Within ML-r2SCAN, La2Ir3Al [P3m1] is found to have an estimated band gap of 0.0 eV.

CaSc7V7O28(MoO4) [Cm] was studied in ML-HSE06, where its ΔEf equals -2.9 eV per atom.